{"compound": "CaSiO₃", "space_group": "C2/m, No. 12", "system": "O vacancy diffusion, ion charge: -2, path: the easiest", "method": "ML-r²SCAN on a learned potential's paths", "migration barrier [eV]": 0.66}
{"compound": "monolayer ZrS3 on Ir(100)", "method": "ML-r²SCAN+rVV10 with HSE06 band edges", "remark": "this method failed a lab check", "electron barrier [eV]": 0.29}